Properties predicted by machine learning.

We ran ML-r²SCAN on a neutral vacancy on the N sublattice (V_N) in MoN12 (molybdenum nitride) [R-3] (N-rich) and found that its formation energy E_f is -0.1 eV. When a neutral Ca vacancy in CaCd4O5 [P-6m2] (Ca-rich) is calculated with ML-r²SCAN, the formation energy E_f is 9.2 eV. We ran ML-r²SCAN on a neutral vacancy on the Ge sublattice (V_Ge) in Ni3Ga2Ge (nickel gallium germanide) [P6/mmm] (Ge-rich) and found that its formation energy E_f is 1.7 eV. We ran ML-HSE06 on a neutral vacancy on the O sublattice (V_O) in Na6SiRhO8 [P2] (O-rich) and found that its formation energy E_f is 1.3 eV. When a neutral S vacancy in ZnCd2Ni2S5 [Cm] (S-rich) is calculated with ML-r²SCAN, the formation energy E_f is 2.4 eV. We ran ML-r2SCAN+rVV10 on a neutral Ba vacancy in MgBa4S5 [R3m] (Ba-rich) and found that its formation energy E_f is 7.0 eV. We ran ML-r²SCAN on a neutral vacancy on the Se sublattice (V_Se) in CaZrSe3 (calcium zirconium selenide) [Pnma] (Se-rich) and found that its formation energy E_f is 3.2 eV. We ran ML-r²SCAN on a neutral vacancy on the Br sublattice (V_Br) in KNbOBr2Cl2 [C2] (Br-rich) and found that its formation energy E_f is 2.2 eV. When a neutral vacancy on the C sublattice (V_C) in GeSiC [P-3m1] (C-rich) is calculated with ML-r²SCAN, the formation energy E_f is 2.3 eV. We ran ML-r²SCAN on a neutral vacancy on the N sublattice (V_N) in Ca3Be3N (calcium beryllium nitride) [Fd-3m] (N-rich) and found that its formation energy E_f is 3.5 eV. When a neutral vacancy on the Nb sublattice (V_Nb) in Nb3Al2N (niobium aluminum nitride) [P4_132] (Nb-rich) is calculated with ML-r²SCAN, the formation energy E_f is 2.9 eV. When a neutral Ta vacancy in Mg2Ta9Se6 [P-62m] (Ta-rich) is calculated with ML-r²SCAN, the formation energy E_f is 1.8 eV. We ran ML-HSE06 on a neutral vacancy on the O sublattice (v_O) in Ta3VP4O20 [P4_2/m] (O-rich) and found that its formation energy E_f is 2.7 eV. We ran ML-r2SCAN+rVV10 on a neutral vacancy on the Se sublattice (V_Se) in Zn4As2Se [Cmcm] (Se-rich) and found that its formation energy E_f is 3.2 eV. We ran ML-r²SCAN on a neutral vacancy on the Ba sublattice (V_Ba) in Ba3Lu4O9 (barium lutetium oxide) [R3] (Ba-rich) and found that its formation energy E_f is 7.8 eV. We ran ML-r²SCAN on a neutral vacancy on the Sr sublattice (V_Sr) in SrTeO3 [P2_1/m] (Sr-rich) and found that its formation energy E_f is 9.5 eV. When a neutral S vacancy in BaMgZnS3 [Pmn21] (S-rich) is calculated with ML-r2SCAN+rVV10, the formation energy E_f is 3.8 eV. When a neutral S vacancy in Mg3HgS4 [P-4m2] (S-rich) is calculated with ML-r2SCAN+rVV10, the formation energy E_f is 2.4 eV. When a neutral vacancy on the Cd sublattice (V_Cd) in Li18Cd11Si9AsHS39 [P1] (Cd-rich) is calculated with ML-r²SCAN, the formation energy E_f is 1.8 eV. We ran ML-r2SCAN+rVV10 on a neutral Cd vacancy in CdHgAs3P [Pc] (Cd-rich) and found that its formation energy E_f is 2.1 eV. We ran ML-r²SCAN on a neutral vacancy on the Tm sublattice (V_Tm) in Tm2Mg3Cu intermetallic [P4/mmm] (Tm-rich) and found that its formation energy E_f is 1.9 eV. When a neutral vacancy on the Se sublattice (V_Se) in Li4CaLaSbS2Se [P3m1] (Se-rich) is calculated with ML-r2SCAN+rVV10, the formation energy E_f is 5.1 eV. We ran ML-HSE06+D3 on a neutral vacancy on the S sublattice (V_S) in BaAmAgS3 (barium americium silver sulfide) [C2/m] (S-rich) and found that its formation energy E_f is 1.8 eV. When a neutral vacancy on the Pt sublattice (V_Pt) in Ca5Pt3O12 (calcium platinum oxide) [P-62m] (Pt-rich) is calculated with ML-r²SCAN, the formation energy E_f is 4.8 eV.